{"formula": "SrTl3", "sg": "Pm-3m, No. 221", "xc": "ML-PBEsol + SOC", "room-temperature resistivity [μΩ cm]": 22.5}
{"formula": "IrNi2Sn", "sg": "Fm-3m, No. 225", "xc": "ML-DFT-r2SCAN", "room-temperature resistivity [μΩ cm]": 22.3}